# Properties predicted by machine learning (not calculations)

formula & space group & system & functional & remark & result \\
\hline
CaSnO3–K0.5Ag0.5Ta0.25Nb0.75O3 heterointerface grown on SrZr0.75Hf0.25O3(001) & - & - & an ML model of a dielectric-dependent hybrid+SOC & this method failed a lab check & electron barrier from the first layer into the second -0.63 eV \\
ScAlN2 & Pmc21, No. 26 & Mg_Sc defect & ML-r2SCAN with HSE06 band edges & further charges may be stable & transition level above valence band (0/-1) 0.65 eV \\
Fe (100)/1L-WSi2N4 junction & - & - & ML-r2SCAN+rVV10 with HSE06 band edges & this method failed a lab check & electron barrier 0.22 eV \\
P63/mmc Cr2AlC(0001) on R-3m RbTbSe2(0001) & - & - & ML-r2SCAN+rVV10 with HSE06 band edges & this method failed a lab check; 4f levels left out & electron barrier 2.54 eV \\
W4Fe3Al & P4mm, No. 99 & - & ML-r2SCAN & - & bulk modulus 223 GPa \\
a-La0.39Ti0.38Al0.23O0.991N0.466 & - & - & ML-r2SCAN+rVV10 & a learned potential made the glass & Young's modulus 105 GPa \\
As2O5 & P212121, No. 19 & Mn_As defect & ML-HSE06 & further charges may be stable & transition level above valence band (0/-1) 2.47 eV \\
Ba4InReO8 & Cmmm, No. 65 & at 300 K & ML-r2SCAN & - & isotopically pure lattice thermal conductivity 2.89 W/(m K) \\
β-Al0.75Ga1.25O3/β-Al0.75In0.5Ga0.75O3 on β-In0.25Ga1.75O3(010) & - & - & an ML model of a dielectric-dependent hybrid+SOC & this method failed a lab check & hole barrier from the first layer into the second 0.03 eV \\
Ac3Sc3Ir2S12 & Fdd2, No. 43 & - & ML-r2SCAN and r2SCAN+rVV10 & - & electronic permittivity 7.81 \\
Zr2Sn & Cmmm & - & ML-r2SCAN & - & plasma frequency 3.07 eV \\
La4Sc2O9 & P21/c, No. 14 & (011) slab & ML-r2SCAN & - & ionization potential 4.96 eV \\
Zr4PdZn3 & P4/mmm, No. 123 & - & ML-r2SCAN & - & plasma frequency 2.62 eV \\
SrCa3S3 & P4mm, No. 99 & - & ML-HSE06 & - & predicted band gap 0.19 eV \\
RbCrP & P-62m, No. 189 & - & ML-r2SCAN & - & mean linear thermal expansion at 300 K 21.5 ppm/K \\
Ge–Cd0.375Zn0.625S heterointerface grown on GaAs(001) & - & - & ML-HSE06+SOC & this method failed a lab check & hole barrier from the first layer into the second 1.98 eV \\